ML estimates for possibly hypothetical materials:

PdH2Se4O14 in P2_1/c, (001) facet, from the bulk band edges by ML-DFT-HSE06 => IP 8.75 eV
SrScTe2F in P4/nmm, (111) facet, from the bulk band edges by ML-DFT-HSE06 => IP 4.82 eV
CsSc3Zr2N6 in P-3m1, (01-12) facet, from the bulk band edges by ML-DFT-r2SCAN => IP 3.30 eV
SrGe2Al2O8 in Pnma, (001) facet, from the bulk band edges by ML-DFT-HSE06 => IP 8.46 eV
CdGaSbTe in R3m, (0001) facet, from the bulk band edges by ML-DFT-HSE06 => IP 4.78 eV
CaZnO2 in Pnma, (001) facet, from the bulk band edges by ML-DFT-HSE06 => IP 6.94 eV
Ca11InSb9 in Iba2, (100) surface, from the bulk band edges by ML-DFT-HSE06 => IP 4.12 eV
Nd2ZnO4 in C2/m, (010) facet, from the bulk band edges by ML-DFT-r2SCAN (remark: 4f levels left out) => IP 4.85 eV
BiIrO3 in Pnma, (001) surface, from the bulk band edges by ML-DFT-HSE06 => IP 4.79 eV
Rb2GeSe3 in P-1, (021) facet, from the bulk band edges by ML-DFT-HSE06 => IP 5.04 eV
Sr2LaSbO6 in P21/c, (010) surface, from the bulk band edges by ML-DFT-r2SCAN => IP 5.92 eV
Ca2W3O10 in C2/m, (100) facet, from the bulk band edges by ML-DFT-HSE06 => IP 4.38 eV
ZrV3O6 in R-3, (10-11) surface, from the bulk band edges by ML-DFT-HSE06 => IP 4.48 eV
ZrSi2N4 in P2_1/c, (12-1) facet, from the bulk band edges by ML-DFT-r2SCAN => IP 6.11 eV
Be4SeO7 in P6_3mc, (21-30) facet, from the bulk band edges by ML-DFT-HSE06 => IP 9.09 eV
In2NbO5 in P1, (130) facet, from the bulk band edges by ML-DFT-r2SCAN => IP 5.90 eV
Sr2V2O7 in C2/m, (010) facet, from the bulk band edges by ML-DFT-HSE06 => IP 6.20 eV
HgMoTe2 in P63/mmc, (0001) surface, from the bulk band edges by ML-r²SCAN+rVV10 => IP 4.95 eV
NiTa2O6 in P-1, (001) facet, from the bulk band edges by ML-DFT-HSE06 => IP 8.00 eV
Ca2ZnBiP in P2_1/m, (001) facet, from the bulk band edges by ML-r²SCAN+rVV10 => IP 2.60 eV
CsSmBeTe3 in Cmcm, (110) facet, from the bulk band edges by ML-DFT-HSE06 (remark: 4f levels left out) => IP 4.44 eV
ordered BaSe0.25S0.75 in C2/m, (101) facet, from the bulk band edges by ML-r²SCAN+rVV10 => IP 4.60 eV
BiIn7V8O28 in C2, (100) facet, from the bulk band edges by ML-DFT-HSE06 => IP 5.77 eV
Rb2NaLiMg2S4 in I-4m2, (100) facet, from the bulk band edges by ML-DFT-HSE06 => IP 5.68 eV